These calculated values have been blurred a little, so none is exact

A complex of gallium replacing a germanium atom and nitrogen substituting for oxygen in rutile GeO2 (P42/mnm) was studied in approximate HSE06 (remark: Ga_Ge–N_O(+4) may not be converged; N_O(+5) can rearrange into a lower defect; N_O(+5) may not be converged; the host may rearrange around N_O(+5)), where its binding energy (positive if they attract) (Fermi level at the valence band's top) equals 3.3 eV.
Ga in place of one Si atom beside Al replacing a Si atom in α-quartz SiO2 was studied in approximate HSE06, where its energy gain upon Al_Si(-1) + Ga_Si(0) → Al_Si–Ga_Si(-1) equals 0.71 eV.
Within approximate HSE06, S on O's site next to Ti on Hf's site in monoclinic HfO2 (P21/c) is found to have a binding energy evaluated at the conduction band's bottom of 0.92 eV.
A complex of In on the Si site and a Pt atom occupying a Si site in diamond cubic Si (Fd-3m) was studied in approximate HSE06, where its binding energy for In_Si(0) + Pt_Si(+1) → In_Si–Pt_Si(+1) equals 1.29 eV.
A complex of the As monovacancy and the Si-on-As substitution at nearest-neighbour separation in zinc-blende BAs was studied in approximate HSE06 (remark: Si_As–v_As(-2) can rearrange into a lower defect; v_As(-1) can rearrange into a lower defect), where its stabilization energy of the pair in Si_As(-1) + v_As(-1) → Si_As–v_As(-2) equals -0.4 eV.
Within approximate HSE06, the F_O-Zr_Ga pair in β-Ga2O3 is found to have a Fermi-level-dependent binding energy at the conduction band's bottom of -0.6 eV.
Within approximate HSE06, the S_Ge-Sn_Ge complex in diamond-cubic Ge (Fd-3m) is found to have an equilibrium binding energy at the conduction band's bottom of -0.1 eV.
Within approximate HSE06, Ga on Zr's site next to Ta on Zr's site in baddeleyite (ZrO2) (remark: some electrons of Ga_Zr–Ta_Zr(-3) may be the host's own) is found to have a complex binding energy with E_F at the conduction band's bottom of 0.56 eV.
Within approximate HSE06, the F-on-C substitution directly beside Sc occupying one Si site in 4H-SiC is found to have a fixed-charge binding energy (q = +2) of 2.92 eV.
Within approximate HSE06, N replacing an O atom beside substitutional C on the O sublattice in bixbyite In2O3 (Ia-3) is found to have a charge-neutral pair binding energy of 3.37 eV.
Within approximate HSE06, a Zr_Al substitution beside C at an Al site in alpha-Al2O3 (R-3c) (remark: C_Al–Zr_Al(-2) has rearranged away from the named sites; the host may rearrange around C_Al–Zr_Al(-2); the host may rearrange around C_Al(-3)) is found to have a complex binding energy, C_Al(-3) + Zr_Al(+1) → C_Al–Zr_Al(-2) of 2.11 eV.
B on Si's site next to a vacancy of Ge in zinc-blende SiGe (an ordered alloy) was studied in approximate HSE06 (remark: B_Si–v_Ge(0) can rearrange into a lower defect; B_Si(-1) can rearrange into a lower defect; v_Ge(0) can rearrange into a lower defect), where its reaction energy gain for B_Si(-1) + v_Ge(0) + h⁺ → B_Si–v_Ge(0) equals 0.81 eV.
A V_O vacancy beside a F atom occupying an O site in bixbyite Y2O3 was studied in approximate HSE06, where its binding energy (positive if they attract) (Fermi level at mid-gap) equals -0.81 eV.
The indium vacancy beside silicon substituting for indium in In0.5Ga0.5As, with In and Ga in alternate (001) planes (the real alloy is mostly random) was studied in approximate HSE06 (remark: v_In can rearrange into a lower defect), where its reaction energy gain for Si_In(+1) + v_In(-1) → Si_In–v_In(0) equals 0.62 eV.
Within approximate HSE06, Be in place of one Ga atom paired with F in place of one N atom in wurtzite GaN (P63mc) is found to have a binding energy (Fermi level at mid-gap) of 1.82 eV.
Within approximate HSE06, a nearest-neighbor pair of Mg on the Ga site and substitutional Ga on the As sublattice in zinc-blende GaAs (F-43m) is found to have a charge-conserving binding energy for Ga_As(-1) + Mg_Ga(-1) → Ga_As–Mg_Ga(-2) of -0.02 eV.
Within approximate HSE06, Al on Si's site next to a vacancy of N in β-Si3N4 (P63/m) is found to have an association energy for Al_Si(-1) + v_N(+1) → Al_Si–v_N(0) of 1.32 eV.
Mg on Zn's site next to Sn on Ga's site in InGaZnO4 (P2/m) (an ordered alloy) was studied in approximate HSE06, where its complex binding energy for total charge +1 equals -0.45 eV.
Within approximate HSE06, the 1NN complex of a single Be atom replacing B with substitutional C on the N site in BN (F-43m) is found to have a complex binding energy for total charge -1 of 0.42 eV.
Within approximate HSE06, S on C's site next to S on C's site in diamond is found to have a binding energy (positive if they attract) (S_C(-1) + S_C(0) → S_C–S_C(-1)) of 2.59 eV.
Within approximate HSE06, the nearest-neighbour pair of F substituting for O and Ge at a site normally held by La in A-La2O3 is found to have a complex binding energy with E_F at the conduction band's bottom of 2.02 eV.
A hydrogen interstitial beside a V_Be vacancy in wurtzite BeO was studied in approximate HSE06, where its binding energy (Fermi level at the valence band's top) equals 1.1 eV.